Estimates, from a fitted model

Table. ML-estimated forbidden gap [eV].
Mg3Sb1.44Bi0.56, 0.34
CsSn0.9Ge0.1Br3, 1.81
Ba0.8Sr0.2S, 3.68
W3Gd2O12 [#60], 4.62
NaSc0.95Y0.05As2S6, 2.12
PbSe0.05Te0.95 [#225], 0.30
InZnSbS [#160], 0.97
PrAsS, 1.03
BiSClO3, 3.36
BaCuMo2S8, 1.47
AgAs15, 0.89
SeOBr1.88Cl0.12, 3.13
Pr0.08Gd0.92Fe2BiO6 [#62], 1.95
SnCdSrS4, 2.63
Ca2Ge2MgO7, 5.49
LiGa0.8In0.2Te2, 1.91